Estimates from a network trained on simulations.

WMnFeB4 (space group Imm2)
functional: ML-HSE06
estimated E_gap: 0.00 eV

Pd8ZnBi2 (space group C2/m), (101) surface
functional: ML-r²SCAN
adsorption energy E_ads of H at the r2SCAN level: -0.47 eV

Ba2CrGa2FeSe8 (space group P-1), at 300 K
functional: ML-r2SCAN+rVV10
lattice thermal conductivity κ_l in the absence of isotopic disorder: 1.03 W/m·K

SnGe3S6(100) (space group P2_1)
functional: ML-r²SCAN
ionization energy: 6.03 eV

Pt(111)/diamond-structured C(111) interface
functional: ML-r2SCAN+rVV10 with HSE06 band edges
electron injection barrier: 3.94 eV

Ru(0001)/KErTe2(10-14) interface
functional: ML-r2SCAN+rVV10 with HSE06 band edges
remark: this method failed a lab check; 4f levels left out
electron injection barrier: 0.47 eV

C10H12P4O2SZn (space group P-1)
functional: ML-r2SCAN+rVV10
CBM effective mass: 4.2 m₀

Os3Ru/a-Al2O3 interface, with 7 O/nm² at the interface
functional: ML-r²SCAN
remark: a learned potential made the glass
work of adhesion W_ad for rigid separation: 1.42 J/m²

amorphous Ta82Zr12K6 oxide
functional: ML-r2SCAN with HSE06's shift
remark: a learned potential made the glass; this method failed a lab check
estimated optical band gap E_g from the Tauc plot: 4.68 eV

Ti2RhAu(110) (space group P4/mmm)
functional: ML-r²SCAN
*OOH adsorption energy ΔE from r2SCAN: 1.76 eV

CdTe(110) on BaCu2O2(001)
functional: ML-r2SCAN+rVV10 with HSE06 band edges
barrier height for holes going from CdTe to BaCu2O2: -0.03 eV

SrTiO3(110) on Au(111)
functional: ML-r2SCAN+rVV10
remark: this method failed a lab check
work per unit area to separate the interface into two free surfaces: 0.83 J/m²

V2SbSeS (space group P-3m1)
functional: ML-r2SCAN+rVV10
elastic shear modulus: 30.9 GPa

L21 Co2ZrAl, Al and Zr on each other's sites, charge: 0
functional: ML-r²SCAN
energy cost of swapping two nearby atoms: 2.02 eV

a-Ba0.59Si0.41O0.56N0.56
functional: ML-r2SCAN+rVV10
remark: a learned potential made the glass
mass per unit volume: 4.74 g/cm³

cubic Laves phase GdAl2(211)
functional: ML-r²SCAN
surface energy γ: 1.40 J/m²

Ca3GeO5 (space group C2/m)
functional: ML-r²SCAN
estimated E_gap: 3.68 eV

ZrB2(11-20) on TaO2(100)
functional: ML-r2SCAN+rVV10
remark: this method failed a lab check
work per unit area to separate the interface into two free surfaces: 2.63 J/m²

Cu2Hf2O5(11-1) (space group C2/c), from the bulk band edges
functional: ML-r²SCAN
ionization energy: 5.22 eV

Sc3GeS2(001) (space group Immm)
functional: ML-r2SCAN+rVV10
vacuum work function: 2.95 eV

Dy3U2Ru4 (space group C2/m)
functional: ML-r²SCAN
ω_p: 2.30 eV

Al0.75Ga0.25As0.375Sb0.625/In0.8125Al0.1875P heterostructure, coherently strained to (001)-oriented InSb
functional: ML-HSE06+SOC
remark: this method failed a lab check
barrier height for holes going from Al0.75Ga0.25As0.375Sb0.625 to In0.8125Al0.1875P: 0.32 eV

a-SiO2–La2O3–BaO (75.4 mol% SiO2, 9.3 mol% La2O3, 15.3 mol% BaO)
functional: ML-r2SCAN with HSE06's shift
remark: a learned potential made the glass; this method failed a lab check
estimated optical band gap E_g from the Tauc plot: 6.50 eV

Pd(001) on NbB(111) (CrB structure)
functional: ML-r2SCAN+rVV10
remark: this method failed a lab check
reversible work per unit area to separate the interface into two free surfaces: 4.60 J/m²